Machine-learning estimates (not calculations).

We ran ML-r2SCAN+U on monoclinic lithium manganese hydroxysulfate (LiMn(SO4)(OH)) (#14) and found that its bulk modulus is 59 GPa.